These calculated values have been blurred a little, so none is exact

approximate HSE06 predicts that Ti on Hf's site in Hf0.5Zr0.5O2 in hafnia's polar orthorhombic form, with Hf and Zr in alternate (001) planes (remark: the host may rearrange around Ti_Hf(+2)) has a transition level below conduction band (+2/+1) of 5.17 eV.